1. Zr3Au/InAs(110): ML-r2SCAN with HSE06 band edges (remark: this method failed a lab check) Ec − EF at the interface -0.45 eV
2. MoNi3/Si(110): ML-r2SCAN with HSE06 band edges (remark: this method failed a lab check) Ec − EF at the interface 0.54 eV